Machine-learning estimates, not calculations

Compound  Method  Remark  Interfacial work of separation [J/m^2]
P4/nmm SrTiN2(001) on I-42d MgGeP2(100)  surrogate r²SCAN+rVV10  -  0.96
PtSe2(0001) deposited on Na2PtO2(001)  surrogate r²SCAN+rVV10  this method failed a lab check: work of separation  0.53
Ni(110) deposited on BiO2(100)  surrogate r²SCAN+rVV10  this method failed a lab check: work of separation  1.71
I4/mmm Y2BiO2(001) on I4/mmm Ba4Sb2O(001)  surrogate r²SCAN+rVV10  this method failed a lab check: work of separation  0.94
Co2FeGa(100) deposited on A15 W(100)  surrogate r²SCAN+rVV10  -  5.14
AuZn(111) deposited on Au(100)  surrogate r²SCAN+rVV10  -  2.4
CoGe(001) deposited on K(100)  surrogate r²SCAN+rVV10  -  1.16
LiCl(100) deposited on CdO(100)  surrogate r²SCAN+rVV10  -  0.52
P21/m Pt6Si5(001) on Fm-3m Pd(110)  surrogate r²SCAN+rVV10  -  4.31
P-4m2 HgCdTe2(100) [zincblende (110)] on Fd-3m Si(100)  surrogate r²SCAN+rVV10  -  1.41
P63/mcm Hf5Si3(10-10) on Fd-3m LaRu2(100)  surrogate r²SCAN+rVV10  -  3.73
FeNi(001) deposited on AuSn(10-11)  surrogate r²SCAN+rVV10  -  2.56